Surrogate-model predictions

film of cubic YZn(110) on tetragonal TaAs(103) by estimated r2SCAN+rVV10 => work of separation 2.62 J/m²
film of cubic ScRh3(110) on monoclinic Sr2B2O5(001) by estimated r2SCAN+rVV10 (remark: this method failed a lab check: work of separation) => work of separation 1.64 J/m²
P4/mmm MnPt(110) on P-3m1 Ac2O3(0001) by estimated r2SCAN+rVV10 (remark: this method failed a lab check: work of separation) => work of separation 1.61 J/m²
film of cubic Ag(111) on rhombohedral CaMgC2O6(10-14) by estimated r2SCAN+rVV10 (remark: this method failed a lab check: work of separation) => work of separation 0.47 J/m²
Fm-3m ZrC(100) on Pm-3m BaNbO3(110) by estimated r2SCAN+rVV10 => work of separation 1.69 J/m²
film of rhombohedral Y2C(0001) on cubic NbO(100) by estimated r2SCAN+rVV10 => work of separation 2.28 J/m²
film of cubic ScSe(100) on tetragonal WO3(001) by estimated r2SCAN+rVV10 (remark: this method failed a lab check: work of separation) => work of separation 1.35 J/m²
Fm-3m Co2FeAl(100) on Im-3m Na(110) by estimated r2SCAN+rVV10 => work of separation 1.32 J/m²
film of hexagonal LiPd(10-11) on cubic Cu15Si4(110) by estimated r2SCAN+rVV10 => work of separation 2.89 J/m²
Ca(001) in contact with ZrSi2(001) by estimated r2SCAN+rVV10 (remark: this method has passed no lab check, and failed one on pairs that react) => work of separation 1.62 J/m²
film of W(110) [Pm-3n] on cubic YbHg(110) by estimated r2SCAN+rVV10 => work of separation 2.9 J/m²
film of cubic Ir(110) on SnSe(100) [Pnma] by estimated r2SCAN+rVV10 (remark: this method failed a lab check: work of separation) => work of separation 2.35 J/m²
film of cubic Ti3AlN(100) on cubic CuS2(100) by estimated r2SCAN+rVV10 => work of separation 4.03 J/m²
film of cubic NdS(100) on cubic PtP2(100) by estimated r2SCAN+rVV10 (remark: this method failed a lab check: work of separation) => work of separation 2.03 J/m²
film of orthorhombic TaB(010) on cubic Th(110) by estimated r2SCAN+rVV10 => work of separation 3.75 J/m²
film of rhombohedral RbLaO2(0001) on trigonal SrMg2N2(0001) by estimated r2SCAN+rVV10 => work of separation 0.26 J/m²
film of cubic Co(110) on orthorhombic Sr3SiO(001) by estimated r2SCAN+rVV10 (remark: this method failed a lab check: work of separation) => work of separation 1.69 J/m²
Mo(110) in contact with β-silicon nitride-structured Si3N4(0001) by estimated r2SCAN+rVV10 (remark: this method failed its lab check) => work of separation 3.2 J/m²
Cu3Au(111) in contact with C-terminated Ti3AlC(001) by estimated r2SCAN+rVV10 (remark: this method has passed no lab check, and failed one on pairs that react) => work of separation 2.81 J/m²
film of monoclinic MoO2(100) on hexagonal MgMoN2(0001) by estimated r2SCAN+rVV10 (remark: this method failed a lab check: work of separation) => work of separation 2.61 J/m²
AgMg(110) in contact with MoN(10−10) by estimated r2SCAN+rVV10 (remark: this method has passed no lab check, and failed one on pairs that react) => work of separation 2.02 J/m²
Cmcm CaTi2O4(001) on F-43m InSb(111)A by estimated r2SCAN+rVV10 (remark: this method failed a lab check: work of separation) => work of separation 1.06 J/m²
film of orthorhombic Cu3Al(021) on tetragonal NbAs(101) by estimated r2SCAN+rVV10 => work of separation 2.37 J/m²
film of hexagonal ThIr5(10-10) on hexagonal LaCu2(10-11) by estimated r2SCAN+rVV10 => work of separation 3.84 J/m²